formula; symmetry; theory; absorption of a small sphere in water (400 to 700 nm) [μm²/μm³]
hexagonal Al16B9Ir8C3; P-6; ML-r2SCAN; 12.4
CaYPt4Zn2; P4/mmm; ML-r2SCAN; 21.0
cubic NbWAl2; F-43m; ML-r2SCAN; 11.7
cubic GaPtGe; F-43m; ML-r2SCAN; 17.6
trigonal Sc2Sn4Zn3; P3m1; ML-r2SCAN; 10.9
TiCr5P3; P21/m; ML-r2SCAN; 12.6
rhombohedral GaSn8Ca3; R3m; ML-r2SCAN; 11.5
orthorhombic Au5Ni5Tl2Na3Rb3; Imma; ML-r2SCAN; 22.6
Sn6GaAl; R-3; ML-r2SCAN; 7.51
LaHfV2Mg; P6/mmm; ML-r2SCAN; 14.5
tetragonal Ir2FrB2; I4/mmm; ML-r2SCAN; 10.9
monoclinic Sn5La4Si2; P2/m; ML-r2SCAN; 15.7